Predictions of a model fitted to DFT for known or invented materials (not first-principles results):

Crystal & Symmetry & System & Theory & Remark & Result \\
\hline
WSi2 (001) [I4/mmm] on a Pb2O3 (10-1) [P21/c] substrate & - & - & ML-r2SCAN+rVV10 with HSE06 band edges & this method failed a lab check & electron barrier 0.4 eV \\
LiAc(CN2)2 & P21/m & B on C's site & ML-HSE06 & further charges may be stable & transition level above valence band (+1/0) 0.7 eV \\
CaPtPd6 & P4/mmm & (101) face & ML-r²SCAN & - & work function 4.1 eV \\
InIr/a-HfSiO4 interface & - & - & ML-r²SCAN & a learned potential made the glass; this method failed a lab check & effective work function 4.3 eV \\
V (100) [Im-3m] on a BiI3 (01-12) [R-3] substrate & - & - & ML-r2SCAN+rVV10 with HSE06 band edges & this method failed a lab check & electron barrier 0.5 eV \\
C2/m In2Ge2O7(010) on Fm-3m SrF2(111) & - & - & ML-r2SCAN+rVV10 & this method failed a lab check & work of separation 0.9 J/m² \\
Sr5W3O14 & Cc & - & ML-DD-RSH-CAM with spin-orbit coupling & - & estimated band gap 5.4 eV \\
La2MgSi2 & P4/mbm & (201) face & ML-r²SCAN & - & work function 3.3 eV \\
SrTi2O4 & P21/c & (010) face, from the bulk band edges & ML-HSE06 & - & ionization energy 3.4 eV \\
CaYCuTe3 & P21/m & - & ML-r2SCAN+rVV10 & - & mean electron mass 0.4 m_e \\
Hf (10-11) [P63/mmc] on a P (010) [Cmce] substrate & - & - & ML-r2SCAN+rVV10 with HSE06 band edges & this method failed a lab check & electron barrier 0.2 eV \\
Cu3GeP2Se4 & Imm2 & - & ML-r2SCAN+rVV10 & - & estimated band gap 0.0 eV \\
LaB6 (111) [Pm-3m]/Na2S (110) [Fm-3m] & - & - & ML-r2SCAN+rVV10 & this method failed a lab check & work of separation 0.6 J/m² \\
C18H16Ni4S2 & P21/c & - & ML-HSE06+D3 & - & estimated band gap 2.5 eV \\
TiB2/GaAs (001) & - & - & ML-r²SCAN & - & interface energy 2.2 J/m² \\
KRbHoTlP2O8 & P63/mmc & - & ML-r²SCAN & - & shear modulus 34 GPa \\